Estimates, from a fitted model

# ML-estimated elastic constant C11 [GPa]
Au6Nd3Pd2: 151
Co1.79Pd3.21Zn8: 198
LaGaSe3 (R-3c): 95
NbNiSn: 241
Ba(ClO3)2: 40.1
HfTaMo: 259
Fe2.925Ca0.081Mg0.069Al1.9Si3O4.8S7.2 (Ia-3d): 134
Sn5As: 78
CrRhTi: 285
W0.9Nb0.1O2.941: 229
Dy2Hf2Se7 (Fd-3m): 115
Ti5Ru3: 325
CrB1.5Zr0.5: 482
Y0.95Co0.05: 68
RbCuBr3: 22.6
FeGaCu2 (Fm-3m): 137
Ba4SrO5: 129
MgSnAg2: 88
PbMg0.52Nb0.48O3: 177
In4FeCo3 (P4/mmm): 167
Zn11Rh2: 189
CrAg3ClTe4: 38.7
La2Cu2AsSbO2: 167
ordered Cs0.5Rb0.5Cl: 36.9
InSbS4: 48.0
KNbRh: 107
Zn0.74Fe0.1656Cu0.0144Mg0.08Al1.99O4 (Fd-3m): 290
SO: 17.7
H3Si: 10.8
HoVS4: 104
Pt0.96Zn0.04: 348
RbTl3Zn4Te3P4: 74